Predictions of a model fitted to DFT for known or invented materials (not calculations)

La3Cu4Sn4BiS12 in P2_1/m, no. 11 by ML-DFT-r2SCAN → electron effective mass m* 0.66 m_0